Learned estimates of DFT results.

At the ML-r²SCAN level, Nb2Sm (P-3m1) shows an enthalpy of formation of 0.12 eV per atom.